Estimates, from a fitted model

# ML-estimated electrical resistivity [μΩ cm]; ML-estimated thermal conductivity κ [W/(m K)]; ML-estimated mean atomic volume [Å³]
LuGaPb is 48.5 16.8 23
Cu₄Sr₃ is 20.0 38.1 26
Cu3Si is 9.0 84 11.9
Gd4Ge4InNi2 is 111 6.7 20
Nd₅MnPb₃ is 216 1.16 29
Yb2RuPt2 is 65 13.0 18.5
Dy2Co2Al is 91 5.9 18.7
ScVC₂ is 59 27.1 10.8